formula  method  remark  n-SBH [eV]
ZrAl3/InAlAs2(001) contact  ML-r2SCAN with HSE06 band edges  this method failed a lab check  0.40
YSi/O-terminated diamond(111) contact  ML-r2SCAN with HSE06 band edges  this method failed a lab check  3.29
V3Pt/Si(110) contact  ML-r2SCAN with HSE06 band edges  this method failed a lab check  0.53
ZrMo2 on Ge(111)  ML-r2SCAN with HSE06 band edges  this method failed a lab check  0.46
HfGe2/diamond(001) contact  ML-r2SCAN with HSE06 band edges  this method failed a lab check  3.96
AuIn2/AlGaN2(10-10) contact  ML-r2SCAN with HSE06 band edges  this method failed a lab check  2.00
MnSi/diamond(001) contact  ML-r2SCAN with HSE06 band edges  this method failed a lab check  4.33
HfRh3/ZnS(001) contact  ML-r2SCAN with HSE06 band edges  this method failed a lab check  1.01
Ti3Rh5/F-terminated diamond(001) contact  ML-r2SCAN with HSE06 band edges  this method failed a lab check  0.85
Ta5B6/β-Ga2O3(001) contact  ML-r2SCAN with HSE06 band edges  this method failed a lab check  0.27
Zr3In/O-terminated diamond(001) contact  ML-r2SCAN with HSE06 band edges  this method failed a lab check  3.20
PdSn3/InGaP2(110) contact  ML-r2SCAN with HSE06 band edges  this method failed a lab check  0.97
MoIr/InAlAs2(001) contact  ML-r2SCAN with HSE06 band edges  this method failed a lab check  0.62
TiSi2/diamond(001) contact  ML-r2SCAN with HSE06 band edges  this method failed a lab check  3.80
ZrW2/BeTe(110) contact  ML-r2SCAN with HSE06 band edges  this method failed a lab check  1.34
TiSb2 on Ge(111)  ML-r2SCAN with HSE06 band edges  this method failed a lab check  0.58